Ta₄Nb₉Rh₆ (001) (space group No. 63) by an ML model of the study of adsorption in HSE06+D4 (starting from r2SCAN's structures) → adsorption energy of H by HSE06+D4 -1.14 eV
Ba₃GaInTe₄ (space group No. 119) by ML-r2SCAN+rVV10 → bulk modulus 30.5 GPa
Ti₃Ge₅SbTe (space group No. 160) by ML-r2SCAN+rVV10 → plasma frequency 2.95 eV
TaCo₂Be (space group No. 63) by ML-r2SCAN → plasma frequency 2.72 eV
NbSb₂(201̄) with an Os(101̄1) overlayer by ML-r2SCAN+rVV10 (remark: this method failed a lab check) → work of separation 3.19 J/m²
RuO₂(100) on an AlN(101̄0) substrate by ML-r2SCAN+rVV10 with HSE06 band edges (remark: this method failed a lab check) → electron barrier 3.88 eV
junction between Si₁₋ₓGeₓ (x = 0.0625) and AlAs₁₋ₓPₓ (x = 0.125), pseudomorphic on Zn₀.₆₂₅Cd₀.₃₇₅Se(001) by ML-HSE06 + SOC (remark: this method failed a lab check) → hole barrier from the first layer into the second 0.54 eV
YScPd₄Ga₂ (space group No. 187) by ML-r2SCAN → predicted band gap 0.00 eV